| compound | space group | functional | remark | highest optical phonon frequency at Γ [cm-1] |
|---|---|---|---|---|
| orthorhombic SrCuSn | Imm2 | ML-DFT (r2SCAN) | without LO-TO splitting | 173 |